Surrogate-model predictions

Calculations on Pnma Fe3C(010) on R-3m Bi2Te3(0001) with estimated r2SCAN+rVV10 (remark: this method failed a lab check: work of separation) yield an interfacial work of separation of 1.86 J m-2.